# Values estimated by a neural network for possibly hypothetical materials

* Y3In2Te6 [C2/m]: ML-r²SCAN+rVV10 reflectivity for light of wavelength 450 nm 40.4 %
* Hf3ZnIn2GaAu5 [P4/mmm]: ML-r2SCAN reflectivity for light of wavelength 450 nm 52.6 %
* ScZrNi [Cmcm]: ML-r2SCAN reflectivity for light of wavelength 450 nm 50.9 %
* AgHf [P4/nmm]: ML-r2SCAN reflectivity for light of wavelength 450 nm 56.5 %
* Sr3Al2Ge [Cmcm]: ML-r2SCAN reflectivity for light of wavelength 450 nm 43.8 %
* Sr3Zn3Sn8Au10 [Cmcm]: ML-r2SCAN reflectivity for light of wavelength 450 nm 59.0 %
* NbMn6Ge [P4/mmm]: ML-r2SCAN reflectivity for light of wavelength 450 nm 49.7 %
* CuGaPt4 [P2/c]: ML-r2SCAN reflectivity for light of wavelength 450 nm 56.6 %
* La2PdAu3Ge4 [P-4m2]: ML-r2SCAN reflectivity for light of wavelength 450 nm 50.3 %
* Mo2PAlSe [P4/nmm]: ML-r2SCAN reflectivity for light of wavelength 450 nm 46.5 %
* La2Ga4Re9Ir2Pt3 [P-4m2]: ML-r2SCAN reflectivity for light of wavelength 450 nm 54.1 %
* Eu3Ag7Ga2 [I41/a]: ML-r2SCAN reflectivity for light of wavelength 450 nm 59.8 %